Estimates from a network trained on simulations for known or invented materials

silicon yttrium strontium oxynitride glass (Y/(Si+Y+Sr) = 0.38, Sr/(Si+Y+Sr) = 0.18, N/(N+O) = 0.05) | ML-DFT (r2SCAN) (remark: a learned potential made the glass) | ΔE_form -3.3 eV per atom
silicon lanthanum oxynitride glass (La/(Si+La) = 0.2, N/(N+O) = 0.17) | ML-DFT (r2SCAN) (remark: a learned potential made the glass) | ΔE_form -2.7 eV per atom
Si0.19Te0.72Se0.09 glass | ML-r2SCAN+D3 (remark: a learned potential made the glass) | ΔE_form 0.0 eV per atom
amorphous Si84Al16 oxide | ML-DFT (r2SCAN) (remark: a learned potential made the glass) | ΔE_form -2.9 eV per atom
Ge0.4Y0.34La0.26O1.7 glass | ML-DFT (r2SCAN) (remark: a learned potential made the glass) | ΔE_form -3.1 eV per atom
Mg0.44Al0.34Si0.11Y0.11O1.335 glass | ML-DFT (r2SCAN) (remark: a learned potential made the glass) | ΔE_form -3.1 eV per atom
Ge0.25As0.12Sb0.04Te0.13Se0.46 glass | ML-r2SCAN+D3 (remark: a learned potential made the glass) | ΔE_form -0.1 eV per atom
Ge0.35Sb0.26Se0.39 glass | ML-r2SCAN+D3 (remark: a learned potential made the glass) | ΔE_form -0.1 eV per atom
amorphous As26Si13Se61 | ML-r2SCAN+D3 (remark: a learned potential made the glass) | ΔE_form -0.2 eV per atom
Ge0.22As0.21Se0.05S0.52 glass | ML-r2SCAN+D3 (remark: a learned potential made the glass) | ΔE_form -0.2 eV per atom
amorphous Hf44Si36Al20 oxynitride with 38% N | ML-DFT (r2SCAN) (remark: a learned potential made the glass) | ΔE_form -2.3 eV per atom
silicon strontium yttrium oxynitride glass (Sr/(Si+Sr+Y) = 0.16, Y/(Si+Sr+Y) = 0.1, N/(N+O) = 0.2) | ML-DFT (r2SCAN) (remark: a learned potential made the glass) | ΔE_form -2.7 eV per atom
Si0.54La0.31Ti0.15O1.845 glass | ML-DFT (r2SCAN) (remark: a learned potential made the glass) | ΔE_form -3.2 eV per atom
Ge0.06As0.12Te0.75Se0.07 glass | ML-r2SCAN+D3 (remark: a learned potential made the glass) | ΔE_form 0.1 eV per atom
amorphous Ta38Ga33Sr29 oxide | ML-DFT (r2SCAN) (remark: a learned potential made the glass) | ΔE_form -2.9 eV per atom
amorphous Si72Al22Sc6 oxynitride with 33% N | ML-DFT (r2SCAN) (remark: a learned potential made the glass) | ΔE_form -2.3 eV per atom
amorphous Si63La24Sc13 oxynitride with 20% N | ML-DFT (r2SCAN) (remark: a learned potential made the glass) | ΔE_form -2.8 eV per atom
amorphous Ge32Ga19Si7Te32S10 | ML-r2SCAN+D3 (remark: a learned potential made the glass) | ΔE_form -0.1 eV per atom
Ga0.27Se0.61S0.12 glass | ML-r2SCAN+D3 (remark: a learned potential made the glass) | ΔE_form -0.3 eV per atom
Al0.42Sr0.39Si0.13La0.06O1.37 glass | ML-DFT (r2SCAN) (remark: a learned potential made the glass) | ΔE_form -3.2 eV per atom
non-crystalline Ga0.66Ge0.34 | ML-r2SCAN+D3 (remark: a learned potential made the glass) | ΔE_form -0.4 eV per atom
amorphous Si57Sc24Ta19 oxide | ML-DFT (r2SCAN) (remark: a learned potential made the glass) | ΔE_form -3.1 eV per atom
Si0.08As0.48Se0.44 glass | ML-r2SCAN+D3 (remark: a learned potential made the glass) | ΔE_form -0.1 eV per atom
silicon aluminum yttrium oxynitride glass (Al/(Si+Al+Y) = 0.37, Y/(Si+Al+Y) = 0.22, N/(N+O) = 0.2) | ML-DFT (r2SCAN) (remark: a learned potential made the glass) | ΔE_form -2.8 eV per atom